# Approximate values from a learned model for materials that may not exist (not first-principles results)

Crystal; Symmetry; System; Theory; Remark; Result
CuZn2AlSe4; I-42m, #121; substitutional magnesium on the aluminum site (MgAl), growth conditions giving the lowest defect formation energy; ML-r2SCAN with HSE06 band edges; further charges may be stable; formation energy with Fermi level in mid gap 0.14 eV
PbFCl-type strontium fluoride iodide; -; -; ML-vdW-DF3-opt2; -; energy of formation -3.02 eV per atom
melt-quenched amorphous Ge41Se59; -; -; ML-HSE06; a learned potential made the glass; predicted gap without tail states 2.05 eV
InGe2TaO8; I-4m2, #119; -; ML-r²SCAN; -; hole mass 2.94 m_e
melt-quenched amorphous La0.45Al0.32Hf0.23O1.615; -; -; ML-r2SCAN+rVV10; a learned potential made the glass; density 6.19 g/cm³
AlGaAs2(110) covered by ZrB2; -; -; ML-r²SCAN; -; interface energy 1.61 J/m²
Sc3IrAg2; P4/mmm; -; ML-r²SCAN; -; energy of formation -0.58 eV per atom
Co3Mn2Te4(301) surface; P42/m, #84; -; ML-r²SCAN; -; work function 4.54 eV